| crystal | method | E_v(film) - E_v(substrate) [eV] |
|---|---|---|
| tetragonal barium peroxide (001)/cubic SiGe (110) heterojunction | ML-r2SCAN+rVV10 with HSE06 band edges | -1.04 |